Formula	Symmetry	Functional	Hole eff. mass [m_0]
barium nickel palladium oxide BaNiPdO₄	Imma	ML-r²SCAN+U	1.92
RbHW₃SO₆	P1̄	ML-r²SCAN+rVV10	2.95
barium molybdenum tin oxide BaMoSnO₆	P312	ML-r²SCAN+U	3.11
C₁₀H₁₆MgO₁₄	P2/m	ML-r²SCAN+rVV10	5.4